Machine-learning estimates, not calculations

surrogate r²SCAN+rVV10 predicts that the antifluorite Rh2P(110)/cubic CaF2(110) interface (remark: this method failed a lab check: work of separation) has a W_sep of 0.79 J/m2.

surrogate r²SCAN+rVV10 gives the rhombohedral KHoS2(0001)/tetragonal K2PdCl4(100) interface a W_sep of 0.79 J/m2.

surrogate r²SCAN+rVV10 predicts that the α-Ta(100)/body-centered tetragonal In(101) interface has a W_sep of 2.89 J/m2.

surrogate r²SCAN+rVV10 gives the cubic SnTe(110)/chalcopyrite ZnSnSb2(110) interface a W_sep of 0.72 J/m2.